Neural-network predictions (not first-principles results).

When glassy Si0.74Al0.21B0.05O1.383N0.324 is calculated with ML-r2SCAN with HSE06's shift (remark: a learned potential made the glass; this method failed a lab check), the refractive index at a wavelength of 633 nm is 1.601.

We ran ML-r²SCAN on orthorhombic SrSO4 (Cmcm) and found that its hole mass parallel to the c-axis is 6.5 m₀.